Machine-learning estimates, not calculations

C2/m CoGe(001) on P63/mmc Ti2InN(0001) / ML-estimated r2SCAN+rVV10 / work of separation 4.42 J/m²
P42/mnm RuO2(100) on Pnnm RuSb2(110) / ML-estimated r2SCAN+rVV10 (remark: this method failed a lab check: work of separation) / work of separation 1.9 J/m²
ZrTe(10-10) grown on Pt(111) / ML-estimated r2SCAN+rVV10 / work of separation 1.76 J/m²
CaAg(010) grown on SrIn2P2(0001) / ML-estimated r2SCAN+rVV10 (remark: this method failed a lab check: work of separation) / work of separation 1.69 J/m²